compound & symmetry & functional & mean linear thermal expansion at 300 K by r2SCAN [10⁻⁶/K] \\
\hline
magnesium zinc niobium nitride MgZn$_{15}$Nb$_{8}$N$_{24}$ & P1, #1 & ML-r²SCAN, quasi-harmonic to first order & 5 \\
Be$_{2}$Ge$_{3}$N$_{6}$Zn & Cm, #8 & ML-r²SCAN, quasi-harmonic to first order & 4 \\